Surrogate-model predictions

We ran estimated r²SCAN+rVV10 on orthorhombic InBr(010) covered by tetragonal MgH2(100) and found that its work per unit area to separate the interface into two free surfaces is 0.22 J m⁻². We ran estimated r²SCAN+rVV10 on P-3m1 TiSe2(0001) on I4/m CsAgO(110) (remark: this method failed a lab check: work of separation) and found that its work per unit area to separate the interface into two free surfaces is 0.4 J m⁻². We ran estimated r²SCAN+rVV10 on L12 ThRh3(111) covered by tetragonal Sn(101) and found that its work per unit area to separate the interface into two free surfaces is 3.01 J m⁻². We ran estimated r²SCAN+rVV10 on antiperovskite Ti3InN(111) covered by orthorhombic Zr3AlN(001) and found that its work per unit area to separate the interface into two free surfaces is 3.03 J m⁻². When orthorhombic ScAlN2(100) [wurtzite (11-20)] covered by fcc Pb(110) is calculated with estimated r²SCAN+rVV10 (remark: this method failed a lab check: work of separation), the work per unit area to separate the interface into two free surfaces is 0.87 J m⁻². We ran estimated r²SCAN+rVV10 on tetragonal K2PdCl4(001) covered by cubic Cs2SnCl6(100) and found that its work per unit area to separate the interface into two free surfaces is 0.53 J m⁻². When hexagonal Pd2Si(0001) covered by orthorhombic LaRh(001) is calculated with estimated r²SCAN+rVV10, the work per unit area to separate the interface into two free surfaces is 2.82 J m⁻². We ran estimated r²SCAN+rVV10 on tetragonal Cu2ZnGeSe4(001) covered by fcc Au(100) (remark: this method failed a lab check: work of separation) and found that its work per unit area to separate the interface into two free surfaces is 1.08 J m⁻². When HfGeO4(001) (scheelite type) with a Tl(0001) overlayer is calculated with estimated r²SCAN+rVV10 (remark: this method failed a lab check: a work of adhesion's change between two substrates), the reversible work per unit area to separate the interface into two free surfaces is 0.5 J m⁻². We ran estimated r²SCAN+rVV10 on rhombohedral BaTiF6(01-12) covered by monoclinic TaSb2(001) (remark: this method failed a lab check: work of separation) and found that its work per unit area to separate the interface into two free surfaces is 0.96 J m⁻². We ran estimated r²SCAN+rVV10 on Pa-3 PdAs2(110) on P21/m Pt6Si5(001) and found that its work per unit area to separate the interface into two free surfaces is 2.16 J m⁻². We ran estimated r²SCAN+rVV10 on cubic ScNiSb(110) covered by CsCl-type LiTl(110) (remark: this method failed a lab check: work of separation) and found that its work per unit area to separate the interface into two free surfaces is 1.63 J m⁻². We ran estimated r²SCAN+rVV10 on P-3m1 PtTe2(0001) on Fm-3m Ac(111) and found that its work per unit area to separate the interface into two free surfaces is 1.98 J m⁻². We ran estimated r²SCAN+rVV10 on half-Heusler LiZnP(110) covered by cubic Y2Ti2O7(110) and found that its work per unit area to separate the interface into two free surfaces is 0.66 J m⁻². We ran estimated r²SCAN+rVV10 on cubic NbN(100) covered by B2 ErMg(111) and found that its work per unit area to separate the interface into two free surfaces is 2.51 J m⁻². When perovskite CaSnO3(001) covered by cubic SrTl(110) is calculated with estimated r²SCAN+rVV10 (remark: this method failed a lab check: work of separation), the work per unit area to separate the interface into two free surfaces is 1.99 J m⁻². We ran estimated r²SCAN+rVV10 on P4/mmm TaRu(110) on I4/mmm OsAl2(110) (remark: this method failed a lab check: work of separation) and found that its work per unit area to separate the interface into two free surfaces is 4.51 J m⁻². We ran estimated r²SCAN+rVV10 on cubic CuI(100) covered by tetragonal PbTiO3(210) and found that its work per unit area to separate the interface into two free surfaces is 0.77 J m⁻². We ran estimated r²SCAN+rVV10 on tetragonal Ta2Ni(110) covered by cubic NbO(110) and found that its work per unit area to separate the interface into two free surfaces is 4.05 J m⁻². We ran estimated r²SCAN+rVV10 on Fm-3m Co(111) on R-3m LiPb(10-11) and found that its work per unit area to separate the interface into two free surfaces is 2.05 J m⁻². We ran estimated r²SCAN+rVV10 on orthorhombic SrSn(111) covered by hexagonal Cd(0001) and found that its work per unit area to separate the interface into two free surfaces is 0.97 J m⁻². When orthorhombic Nb2B3(010) covered by β-Mn-type Mo3Al2C(110) is calculated with estimated r²SCAN+rVV10, the work per unit area to separate the interface into two free surfaces is 4.58 J m⁻². When hexagonal NbN(10-10) covered by cubic VN(100) is calculated with estimated r²SCAN+rVV10, the work per unit area to separate the interface into two free surfaces is 3.24 J m⁻². We ran estimated r²SCAN+rVV10 on orthorhombic LaRh(010) covered by WC-type MoP(0001) and found that its work per unit area to separate the interface into two free surfaces is 2.79 J m⁻².